Compound; Space group; Case; Theory; Remark; Result
monoclinic Ba2Ca2VBi2WO12; Pc; Bi_W + W_Bi antisite pair, charge: 0; ML-r²SCAN+U; -; energy to exchange two nearby atoms 1.37 eV
hexagonal Na5AgAs2; P6_3/mmc; -; ML-r²SCAN+rVV10; -; hole mass 1.38 m_e
Fm-3m BaS(100) on Fm-3m Li2O(111); -; -; ML-r²SCAN+rVV10 with HSE06 band edges; -; valence offset (film less substrate) 0.52 eV
monoclinic Be2Ge2As3P; C2; Ge-site Zn (Zn(Ge)); an ML model of the study of a defect (r²SCAN, against HSE06's band edges); further charges may be stable; defect's formation energy in mid-gap, under the growth that favours it 0.56 eV